Surrogate-model predictions for real and hypothetical materials

Al2 S1 Si1 (Im-3m, no. 229), point defect Vac_S
functional: an ML model of the study of a defect (r²SCAN, against HSE06's band edges)
remark: further charges may be stable
defect's formation energy in mid-gap, under the growth that favours it: 1.82 eV

As1 Ga2 P1 (P-4m2, no. 115), point defect Vac_As, defect formation energy minimized over growth conditions
functional: ML-r²SCAN with HSE06 band edges
remark: further charges may be stable
formation energy with Fermi level in mid gap: 2.66 eV